Surrogate-model predictions

* sphalerite-type CdTe, As_Te-Co_i complex: estimated HSE06 fixed-charge binding energy (q = 0) 0.57 eV
* monoclinic ZrO2, Ta atom occupying a Zr site next to Ti on the Zr site: ML-HSE06 complex binding energy for total charge +2 -0.1 eV